Approximate values: calculated results with some random noise added.

Note that the approximate hybrid DFT (HSE06) metastable (5+/4+) CTL above the VBM for the S-Ga pair (S_O–Ga_i) in monoclinic gallium oxide (remark: S_O–Ga_i(+5) may not be converged) is about 1.87 eV.
Using approximate r2SCAN+rVV10 with HSE06 band edges, we find that the valence band step from AlInAs2 to ZnIn2Te4 for tetragonal ZnIn2Te4(100) on tetragonal AlInAs2(100) [zincblende (110)] is 0.56 eV.
The approximate DFT (r2SCAN) upper limit of the migration energy for three-dimensional diffusion for migration of the Sn interstitial in wurtzite zinc oxide (4+ charge state) (remark: r2SCAN's barrier changed by +0.32 eV from the smaller supercell to the larger, so it may not be converged in the cell's size; In r2SCAN another form that isn't compact lies up to 0.3 eV below the one that the barrier counts from) is 2.26 eV.
Using approximate DFT (r2SCAN), we find that the solute energy difference (germanium interior minus silicon interior) for Ge on (110) Si with Mg substitution for either Ge or Si at the interface (incorporated dose: 1.59x10^14 at/cm2) is -1.01 eV.
We report the approximate hybrid DFT (HSE06) metastable (0/1−) CTL above the VBM for the Si-Ti pair (Si_N–Ti_Si) in β-silicon nitride (P63/m, hexagonal) as 4.05 eV.
At the approximate DFT (r2SCAN) level, the GB segregation free energy for Ag alloyed with Mg (T = 750 K) is -0.1 eV.
The table lists the approximate DFT (r2SCAN) formation energy of a vacancy for Pt migration by the vacancy mechanism in Ni (Fm-3m, fcc, on Ni's site, paired with a vacancy of Ni) as about 2.06 eV.
What does approximate hybrid DFT (HSE06) give for the pair binding energy (EF at midgap, > 0 is attractive) of the Al-Sc pair (Al_Zr–Sc_Zr) in baddeleyite (zirconia)? about -0.23 eV.
Turning to the C-Ga pair (C_Si–Ga_Si) in low quartz (silica), the approximate hybrid DFT (HSE06) pair binding energy (neutral pair from neutral constituents, > 0 is attractive) amounts to 1.24 eV.
If you need the highest transition-state energy among solute hops for diffusion of Pt-site vanadium via Pt vacancies in fcc platinum (remark: In r2SCAN the guest polarises the host, so that the supercell has 14 Bohr magnetons at the lowest form, and 4 at the saddle), approximate DFT (r2SCAN) gives about 1.32 eV.
System: In0.5Ga0.5As on InP(001) with Cl incorporated interstitially at the interface (incorporated dose: 1.43x10^14 at/cm2) (remark: a nearly equal site gives another shift); functional: approximate hybrid DFT (HSE06); shift of the VBO and CBO (In0.5Ga0.5As − InP): about -0.1 eV.
Note that the approximate DFT (r2SCAN) upper limit of the migration energy for three-dimensional diffusion for migration of the S interstitial in zircon-type hafnium silicate (2- charge state) (remark: In r2SCAN a form with the displaced host atom further from the guest, or the host further rearranged, lies up to 0.7 eV below the lowest compact form) is about 0.36 eV.
